Rough figures, taken from calculations and perturbed at random

Within approximate HSE06, the Mg_Zn-Zn_Ga pair in InGaZnO4 (P2/m) (an ordered alloy) is found to have a ε(0/-1) − E_V of 1.06 eV. Within approximate HSE06, Zr on Hf's site next to interstitial Li in monoclinic HfO2 (P21/c) is found to have a binding energy (positive if they attract) (Zr_Hf(0) + Li_i(+1) → Zr_Hf–Li_i(+1)) of 0.4 eV. The nearest-neighbour pair of an interstitial C atom and one C atom in place of a host Si atom in 4H-SiC was studied in approximate HSE06, where its 0/-1 ionization level above the VBM equals 2.56 eV. Zn on Ga's site next to Zn on Ga's site in CuAu-type InGaAs2 (an ordered alloy) was studied in approximate HSE06, where its neutral complex dissociation energy equals 0.02 eV. Within approximate HSE06, the Ga-on-Hf substitution in the first coordination shell of substitutional Ta on the Hf site in HfZrO4 (Pc) (an ordered alloy) is found to have a binding energy for all-neutral constituents of 4.08 eV. A nearest-neighbor pair of a Zn_Al substitution and Ca at an Al site in α-Al2O3 was studied in approximate HSE06, where its association energy for Ca_Al(-1) + Zn_Al(-1) → Ca_Al–Zn_Al(-2) equals -0.67 eV. Within approximate HSE06, the nearest-neighbour pair of N at a site normally held by O and a single Ga atom replacing Zr in monoclinic ZrO2 is found to have a E_B (neutral) of 2.22 eV. The nearest-neighbour pair of N occupying one O site and Cl at a site normally held by O in wurtzite ZnO was studied in approximate HSE06, where its binding energy (positive if they attract) (Cl_O(+1) + N_O(0) → Cl_O–N_O(+1)) equals 0.26 eV. B_i in the +1 charge state in GeO2 (P3121) (α-quartz) was studied in approximate r2SCAN, where its migration energy (in all three dimensions) equals 2.82 eV. Al on Si's site in β-Si3N4 (P63/m) was studied in approximate HSE06, where its 0/-1 level below the conduction band minimum equals 5.53 eV. Within approximate HSE06, a complex of an interstitial H atom and the Hf_Al substitutional defect at nearest-neighbour separation in wurtzite AlN (remark: at or just beyond a band edge in HSE06) is found to have a transition level above valence band (-1/-2) of 5.7 eV. A V_Mo vacancy paired with a vacant molybdenum site in bulk 2H-MoS2 was studied in approximate HSE06 (remark: v_Mo–v_Mo(-1) can rearrange into a lower defect; v_Mo–v_Mo can rearrange into a lower defect; the host may rearrange around v_Mo–v_Mo(-1)), where its energy released by the reaction v_Mo(-1) + v_Mo(0) → v_Mo–v_Mo(-1) equals 2.92 eV. A nearest-neighbor pair of a Zr atom occupying a La site and a Sr atom occupying a La site in hexagonal La2O3 was studied in approximate HSE06 (remark: the host may rearrange around Sr_La–Zr_La(-1); a level of Zr_La(0) may be missing), where its association energy for Sr_La(-1) + Zr_La(0) → Sr_La–Zr_La(-1) equals 0.09 eV. A vacant oxygen site beside phosphorus in place of one silicon atom in α-quartz SiO2 was studied in approximate HSE06 (remark: P_Si–v_O(+3) may not be converged), where its energy lowering upon pairing, P_Si(+1) + v_O(+2) → P_Si–v_O(+3) equals -2.27 eV. The nearest-neighbour configuration of substitutional As on the Ga site and the Sn-on-Ga substitution in zinc-blende GaAs was studied in approximate HSE06, where its +2/+1 level relative to the VBM equals 0.85 eV. Within approximate HSE06, the Fe_Ga-V_N complex in wurtzite GaN is found to have a binding energy of the pair in charge state +3 of 0.44 eV.